According to an ML model of a dielectric-dependent hybrid+SOC, β-Al1.5In0.5O3/β-AlGaO3 on β-Al0.5In0.25Ga1.25O3(010) (remark: this method failed a lab check) has a hole barrier from the first layer into the second of -0.25 eV. At the ML model of a dielectric-dependent hybrid+SOC level, the interface of β-Al1.25In0.5Ga0.25O3 with β-(Al0.25Ga0.75)2O3 grown on β-Al0.25Ga1.75O3(010) (remark: this method failed a lab check) shows a hole barrier from the first layer into the second of -0.20 eV. At the ML model of a dielectric-dependent hybrid+SOC level, BiLuO3/AgTaO3 on LaAlO3(001) (remark: this method failed a lab check) shows a hole barrier from the first layer into the second of 0.58 eV. According to an ML model of a dielectric-dependent hybrid+SOC, the interface of BaSn0.5Ti0.5O3 with AgTaO3 grown on KTaO3(001) (remark: this method failed a lab check) has a hole barrier from the first layer into the second of -0.75 eV. At the ML model of a dielectric-dependent hybrid+SOC level, the interface of AgTaO3 with KNb0.5Sb0.5O3 grown on KTaO3(001) (remark: this method failed a lab check) shows a hole barrier from the first layer into the second of 0.85 eV. According to an ML model of a dielectric-dependent hybrid+SOC, the interface of β-Al0.75In0.25GaO3 with β-(Al0.625Ga0.375)2O3 grown on β-Al0.75Ga1.25O3(−201) (remark: this method failed a lab check) has a hole barrier from the first layer into the second of 0.42 eV. According to an ML model of a dielectric-dependent hybrid+SOC, the interface of β-(Al0.75In0.25)2O3 with β-Al0.75In0.25GaO3 grown on β-Al0.25Ga1.75O3(001) (remark: this method failed a lab check) has a hole barrier from the first layer into the second of -0.22 eV. At the ML model of a dielectric-dependent hybrid+SOC level, the interface of β-Al0.5In0.25Ga1.25O3 with β-AlGaO3 grown on β-AlGaO3(010) (remark: this method failed a lab check) shows a hole barrier from the first layer into the second of 0.17 eV. According to an ML model of a dielectric-dependent hybrid+SOC, the interface of KNb0.75Sb0.25O3 with NaNbO3 grown on KTaO3(001) (remark: this method failed a lab check) has a hole barrier from the first layer into the second of -0.24 eV. At the ML model of a dielectric-dependent hybrid+SOC level, the interface of β-AlIn0.25Ga0.75O3 with β-AlIn0.5Ga0.5O3 grown on β-Al1.5Ga0.5O3(−201) (remark: this method failed a lab check) shows a hole barrier from the first layer into the second of -0.31 eV. At the ML model of a dielectric-dependent hybrid+SOC level, the interface of β-(Al0.25Ga0.75)2O3 with β-Al1.25In0.5Ga0.25O3 grown on β-Ga2O3(−201) (remark: this method failed a lab check) shows a hole barrier from the first layer into the second of -0.13 eV. At the ML model of a dielectric-dependent hybrid+SOC level, the interface of β-(Al0.25Ga0.75)2O3 with β-Al0.25In0.25Ga1.5O3 grown on β-AlIn0.25Ga0.75O3(010) (remark: this method failed a lab check) shows a hole barrier from the first layer into the second of 0.04 eV. According to an ML model of a dielectric-dependent hybrid+SOC, KTa0.25Sb0.75O3/PbTiO3 on LaInO3(001) (remark: this method failed a lab check) has a hole barrier from the first layer into the second of -1.28 eV. According to an ML model of a dielectric-dependent hybrid+SOC, the interface of LaScO3 with Sr0.5Ca0.5Sn0.25Ti0.75O3 grown on K0.5Ag0.5TaO3(001) (remark: this method failed a lab check) has a hole barrier from the first layer into the second of 0.10 eV. According to an ML model of a dielectric-dependent hybrid+SOC, β-Al1.25Ga0.75O3/β-In0.25Ga1.75O3 on β-Al0.5In0.25Ga1.25O3(001) (remark: this method failed a lab check) has a hole barrier from the first layer into the second of -0.18 eV. According to an ML model of a dielectric-dependent hybrid+SOC, the interface of NaTa0.75Nb0.25O3 with LaScO3 grown on LaScO3(001) (remark: this method failed a lab check) has a hole barrier from the first layer into the second of 0.16 eV.